## BaGa2SiS6 (space group No. 1), (10-3) surface
ML-r2SCAN+rVV10 results
surface formation energy: 0.64 J/m^2

## amorphous Ca71Ni29 oxide
ML-r2SCAN+rVV10 results
remark: a learned potential made the glass
Young's modulus (Y): 72 GPa

## AlSb, Sb interstitial migration, path: the easiest
ML-r2SCAN+rVV10 on a learned potential's paths results
migration barrier: 0.52 eV

## amorphous Cu67Ti33 oxide
ML-r2SCAN+rVV10 results
remark: a learned potential made the glass
volumetric mass density: 5.02 g/cm3